Approximate values from a learned model (not calculations)

According to ML-r2SCAN+U+rVV10, CuCsCl$_3$ in C2/c (at 300 K) has a κ$_{lat}$ without phonon-isotope scattering of 0.61 W/(m K).

At the ML-r2SCAN+rVV10 level, Zn$_3$BeCa$_2$P$_4$ in P2$_1$/m (temperature: 300) shows an isotopically pure average lattice thermal conductivity at 300 K (r2SCAN, BTE) of 3.8 W/(m K).

According to ML-r²SCAN, LiLuMg6S8 in Immm has an isotopically pure average lattice thermal conductivity at 300 K (r2SCAN, BTE) of 4.7 W/(m K).

At the ML-r²SCAN level, AlFr$_6$Sb$_3$ in P2$_1$/m (at 300 K) shows a κ$_{lat}$ without phonon-isotope scattering of 0.292 W/(m K).

At the ML-r²SCAN level, Y$_3$O$_6$B in Cmc2$_1$ (at 300 K) shows a κ$_{lat}$ without phonon-isotope scattering of 4.3 W/(m K).

At the ML-r2SCAN+U+rVV10 level, MnCl$_2$ in R-3m (at 300 K) shows a κ$_{lat}$ without phonon-isotope scattering of 4.2 W/(m K).

At the ML-r²SCAN level, HgK$_4$P$_2$ in R-3m (temperature: 300) shows an isotopically pure average lattice thermal conductivity at 300 K (r2SCAN, BTE) of 1.46 W/(m K).

At the ML-r2SCAN+rVV10 level, Sn2TaO6 in Pnna shows an isotopically pure average lattice thermal conductivity at 300 K (r2SCAN, BTE) of 5.5 W/(m K).

According to ML-r²SCAN, Ag$_3$AsO$_4$ in P-43n has an isotopically pure average lattice thermal conductivity at 300 K (r2SCAN, BTE) of 0.74 W/(m K).

According to ML-r2SCAN+rVV10, CuYBaS$_2$Se in Cmcm (at 300 K) has a κ$_{lat}$ without phonon-isotope scattering of 2.95 W/(m K).

At the ML-r2SCAN+rVV10 level, GaInAg$_2$Te$_4$ in I-4 (at 300 K) shows a κ$_{lat}$ without phonon-isotope scattering of 1.50 W/(m K).

At the ML-r²SCAN level, Sn$_5$BaO$_{11}$ in Pc shows an isotopically pure average lattice thermal conductivity at 300 K (r2SCAN, BTE) of 5.0 W/(m K).

At the ML-r²SCAN level, NbAsO$_4$ in Pnna shows an isotopically pure average lattice thermal conductivity at 300 K (r2SCAN, BTE) of 2.91 W/(m K).

According to ML-r2SCAN+rVV10, CuTeP2Se7 in #15 (at 300 K) has a κ$_{lat}$ without phonon-isotope scattering of 0.68 W/(m K).

According to ML-r²SCAN, WPd$_2$Ir$_2$Ca$_5$O$_{16}$ in Cc (at 300 K) has a κ$_{lat}$ without phonon-isotope scattering of 4.0 W/(m K).

At the ML-r2SCAN+rVV10 level, MoW$_3$Se$_8$ in P-6m2 (at 300 K) shows a κ$_{lat}$ without phonon-isotope scattering of 42 W/(m K).